Rough figures, taken from calculations and perturbed at random

SiC in P63mc, interstitial magnesium diffusion, 4H, charge +2 by approximate r2SCAN -> migration energy (within the (0 0 1) plane) 2.8 eV
Sc2O3, +3 state of the interstitial Ga atom, bixbyite by approximate r2SCAN -> migration barrier (in all three dimensions) 1.14 eV
rutile GeO2, Mo in interstitial configuration with charge +2, unpaired electrons: 2 by approximate r2SCAN -> migration barrier (along [0 0 1]) 1.58 eV
ZrO2 in P42/nmc, B migration by the interstitial mechanism, tetragonal, charge +3 by approximate HSE06 (remark: With this defect the whole of the smaller supercell can distort from the tetragonal structure, and fall in r2SCAN by 0.2 eV) -> hopping barrier for long-range diffusion (within the (0 0 1) plane) 1.15 eV
rhombohedral LiTaO3, interstitial Pt atom, q = +2 by approximate r2SCAN -> migration barrier (in all three dimensions) 1.11 eV
ZrSiO4 in I41/amd, mobile interstitial P [-1], zircon-type by approximate r2SCAN -> migration enthalpy (along [0 0 1]) 1.27 eV
BN, La(i) in the +3 charge state, zinc-blende by approximate r2SCAN (remark: In r2SCAN a form with the displaced host atom further from the guest, or the host further rearranged, lies up to 1.0 eV below the lowest compact form) -> migration barrier (in all three dimensions) 3.77 eV
α-Al2O3, +3 state of diffusing Cr interstitials, unpaired electrons: 3 by approximate HSE06 (remark: 1 of the search's elastic bands or relaxations gave no result, which could hide a lower path) -> kinetic barrier to long-range diffusion (along [0 0 1]) 3.25 eV